These notes report only estimates from a machine-learned model of what the named methods would give, not calculations or measurements. Some random noise has been added.

The predicted pair binding strength (energy by which the neutral pair lies below its separate neutral constituents) for one H atom in an interstitial position directly beside Cl at an interstitial site in germanium, using estimated HSE06, is 1.7 eV.
Going by estimated r2SCAN+rVV10, the relaxed work of adhesion for NiAl(110) deposited over N at an areal density of 10.4 nm^-2 on rock salt-type VC(001) (remark: this method has passed no lab check, and failed one on pairs that react) should be 1.4 J/m².
Note that the estimated r2SCAN segregation energy (energy change on moving the dopant from inside the semiconductor to its most stable interface site) for a single B interstitial at the junction of Gd3Si5 and SiGe(110) (remark: an idealized interface) is -4.3 eV.
The estimated HSE06 data give the interstitial detachment energy (cost of moving the added interstitial far from the cluster, all species neutral) for Pd at an interstitial site attached to the SbV cluster in silicon as about 3.37 eV.
The table lists the estimated r2SCAN relaxed separation work for Cr(110)/rock salt-type NaCl(001) with 6.5e14 F atoms per square centimetre between film and substrate (remark: not checked against measurements) as 0.4 J/m².
At the estimated HSE06 level, the pair stabilization energy (energy saved by combining two neutral defects into a neutral complex) for a vacancy left by a missing Si atom and the Zr-on-Ge substitution on neighbouring sites in SiGe, ordered as zinc blende (the real alloy is random) is 2.9 eV.
Density functional theory with estimated r2SCAN puts the segregation energy (minimum dopant energy over interface sites minus its energy within the semiconductor) for one W atom in an interstitial position at the interface of Sb on Si(111) (remark: an idealized interface) at -0.9 eV.
For the binding energy (energy released when two neutral defects form a neutral pair) for a defect pair in ZnS (F-43m) with Br substituting for S next to Ru substituting for Zn, the estimated HSE06 value is about 0.92 eV.
For P substituting for Ge at the buried interface of ScCu2Ga (relaxed from COD 1524876)-covered Ge(001) (remark: an idealized interface), estimated r2SCAN gives the interface segregation energy as -1.8 eV.
At the estimated HSE06 level, the neutral-pair binding energy for the Hf_i defect and the Au_i defect side by side in SiGe is 1.27 eV.
For a system consisting of the Na_Si substitutional defect next to one S atom in an interstitial position in SiO2, the estimated HSE06 binding energy (drop in energy from two distant neutral defects to one neutral pair) is 7.71 eV.
The binding energy for a complex of substitutional Re and the Co interstitial at nearest-neighbour separation in germanium (remark: all defects neutral), according to estimated HSE06, is 1.7 eV.
The bulk-to-interface transfer energy (dopant energy at the best interface site minus that in the semiconductor) for Yb3Ge5 on Ge(001) with an extra Mo atom between lattice sites at the interface (remark: an idealized interface), according to estimated r2SCAN, is about -2.2 eV.
For a monovacancy with two P substituted in its first shell in Ge (Fd-3m) with the Pd_i defect attached, the estimated HSE06 neutral-interstitial binding energy is 3.5 eV.
